Machine-learning estimates, not calculations

Calculations on Pmmn TaNi3(010) on P6/mmm NbAu2(10-10) with ML-estimated r²SCAN+rVV10 yield a work of separation per unit area of 5.52 J/m^2.

With ML-estimated r²SCAN+rVV10, we obtain for Cs2HgO2(101) deposited on Mg2Si(111) a work of separation per unit area of 0.9 J/m^2.

With ML-estimated r²SCAN+rVV10, we obtain for FeNi(001) deposited on Cu3TaS4(100) (remark: this method failed a lab check: work of separation) a work of separation per unit area of 1.73 J/m^2.

Calculations on Fm-3m CoSi2(111) on R-3m RbTbSe2(0001) with ML-estimated r²SCAN+rVV10 (remark: this method failed a lab check: work of separation) yield a work of separation per unit area of 0.41 J/m^2.

With ML-estimated r²SCAN+rVV10, we obtain for Tm2O2S(0001) deposited on Sr3V2O8(0001) a work of separation per unit area of 0.85 J/m^2.

Calculations on hexagonal Co(10-10) deposited on TiPtSn(110) with ML-estimated r²SCAN+rVV10 (remark: this method failed a lab check: work of separation) yield a work of separation per unit area of 3.39 J/m^2.

With ML-estimated r²SCAN+rVV10, we obtain for PdS2(001) deposited on CaCN2(01-12) a work of separation per unit area of 0.4 J/m^2.

Calculations on LaRh(001) deposited on LaPt2(100) with ML-estimated r²SCAN+rVV10 yield a work of separation per unit area of 2.52 J/m^2.

Calculations on Pm-3m TbZn(110) on P6/mmm TiB2(10-12) with ML-estimated r²SCAN+rVV10 yield a work of separation per unit area of 3.17 J/m^2.

Calculations on Ru5Si3(010) deposited on Cu2HgGeS4(001) with ML-estimated r²SCAN+rVV10 (remark: this method failed a lab check: work of separation) yield a work of separation per unit area of 1.58 J/m^2.

With ML-estimated r²SCAN+rVV10, we obtain for SrCl2(111) deposited on PbS(100) a work of separation per unit area of 0.31 J/m^2.

Calculations on Ag(111) deposited on trigonal GeO2(01-11) with ML-estimated r²SCAN+rVV10 (remark: this method failed a lab check: work of separation) yield a work of separation per unit area of 1.8 J/m^2.

With ML-estimated r²SCAN+rVV10, we obtain for Cmcm YGe(001) on Fm-3m Al(110) a work of separation per unit area of 1.9 J/m^2.

Calculations on IrSi(101) deposited on Fe4N(110) with ML-estimated r²SCAN+rVV10 yield a work of separation per unit area of 3.49 J/m^2.

With ML-estimated r²SCAN+rVV10, we obtain for LaSF(001) deposited on V2Se9(110) a work of separation per unit area of 0.42 J/m^2.

Calculations on Pd4Se(001) deposited on BiAlO3(11-20) with ML-estimated r²SCAN+rVV10 (remark: this method failed a lab check: work of separation) yield a work of separation per unit area of 1.61 J/m^2.